Approximate values: calculated results with some random noise added.

For the binding energy (positive if they attract) (H_i(-1) + H_i(+1) → H_i–H_i(0)) of the H–H complex (Hᵢ–Hᵢ) in h-boron nitride (P6₃/mmc), approximate r²SCAN yields about 3.13 eV.
We consider the F–Zr complex (F_O–Zr_Si) in quartz (silicon dioxide) (P3₂21), for which the approximate PBE0 binding energy (positive if they attract) (F_O(-1) + Zr_Si(0) → F_O–Zr_Si(-1)) is 0.81 eV.
Here the binding energy (positive if they attract) (Be_Si(-1) + Ga_Si(-1) → Be_Si–Ga_Si(-2)) for the Be–Ga complex (Be_Si–Ga_Si) in 4H-silicon carbide (P6₃mc) is given by approximate r²SCAN as -0.15 eV.
For Sb on Si's site next to interstitial O in zinc-blende SiGe (F-43m, an ordered alloy), the binding energy (positive if they attract) (Sb_Si(+1) + O_i(0) → Sb_Si–O_i(+1)) at the approximate r²SCAN level of theory is about -0.53 eV.
We consider the N–Y complex (N_O–Y_Zr) in m-zirconium dioxide, for which the approximate PBE0 binding energy (positive if they attract) (N_O(+5) + Y_Zr(-1) → N_O–Y_Zr(+4)) is about 1.4 eV.
At the approximate HSE level, the binding energy (positive if they attract) (Fermi level at the conduction band's bottom) for the Cu–Si complex (Cu_Ga–Si_Ga) in ZB gallium(III) arsenide is 0.41 eV.
For the F–Hf complex (F_O–Hf_Si) in alpha-quartz silicon dioxide, the binding energy (positive if they attract) (F_O(-1) + Hf_Si(0) → F_O–Hf_Si(-1)) at the approximate PBE0 level of theory is about 0.7 eV.
Applied to the Ga–vacancy complex (Ga_Mg–Va_O) in rock-salt magnesia, approximate HSE gives the binding energy (positive if they attract) (Ga_Mg(0) + v_O(0) → Ga_Mg–v_O(0)) as about 1.15 eV.
Using approximate PBE0, we find that the binding energy (positive if they attract) (v_O(+2) + v_Sn(-1) → v_O–v_Sn(+1)) for the vacancy–vacancy complex (Va_O–Va_Sn) in rutile stannic oxide (remark: the host may rearrange around v_O–v_Sn(+1); v_O–v_Sn can rearrange into a lower defect; the host may rearrange around v_Sn(-1); v_Sn can rearrange into a lower defect) is about 3.03 eV.
If you need the binding energy (positive if they attract) (Mg_Al(-1) + v_Al(0) → Mg_Al–v_Al(-1)) for the Mg–vacancy complex (Mg_Al–Va_Al) in w-aluminum nitride (remark: Mg_Al–v_Al can rearrange into a lower defect; v_Al can rearrange into a lower defect), approximate HSE gives 0.08 eV.
The predicted binding energy (positive if they attract) (Li_Al(+1) + Y_Al(+1) → Li_Al–Y_Al(+2)) for Li on Al's site next to Y on Al's site in wurtzite AlN (P63mc) (remark: the host may rearrange around Li_Al–Y_Al(+2)), using approximate PBE0, is 1.11 eV.
Method: approximate r²SCAN; property: binding energy (positive if they attract) (C_N(-1) + S_N(+1) → C_N–S_N(0)); structure: the C–S complex (C_N–S_N) in cubic boron nitride; value: 1.01 eV.
Checked the approximate HSE binding energy (positive if they attract) (Ge_Ga(+1) + In_Ga(0) → Ge_Ga–In_Ga(+1)) for the Ge–In complex (Ge_Ga–In_Ga) in monoclinic gallium(III) oxide and got -0.1 eV.
Approximate PBE0 predicts the binding energy (positive if they attract) (F_O(+1) + v_In(-3) → F_O–v_In(-2)) for the F–vacancy complex (F_O–Va_In) in c-indium(III) oxide to be about 1.8 eV.
At the approximate HSE level, the binding energy (positive if they attract) (S_C(+1) + Sn_C(0) → S_C–Sn_C(+1)) for the S–Sn complex (S_C–Sn_C) in diamond (carbon) is -1.1 eV.
System: the N–N complex (N_O–N_O) in alpha-quartz silicon dioxide (P3₂21) (remark: the host may rearrange around N_O–N_O(+2)); functional: approximate PBE0; binding energy (positive if they attract) (N_O(+1) + N_O(+1) → N_O–N_O(+2)): 1.2 eV.
